# Properties predicted by machine learning for real and hypothetical materials (not simulated directly)

When the (10-10) surface of Ca2BaCu6 intermetallic in P6/mmm, No. 191 is calculated with ML-r2SCAN, the mean of the two principal surface stresses (tension positive) is 0.36 N/m. We ran ML-r2SCAN on a ThSnPo(101) slab in I4/mmm, No. 139 and found that its mean of the two principal surface stresses (tension positive) is 1.43 N/m. When the (100) surface of GaPd5 intermetallic in P4/mmm, No. 123 is calculated with ML-r2SCAN, the mean of the two principal surface stresses (tension positive) is 1.77 N/m. We ran ML-r2SCAN on the (110) surface of Fe2IrGa intermetallic in F-43m, No. 216 and found that its mean of the two principal surface stresses (tension positive) is 2.99 N/m.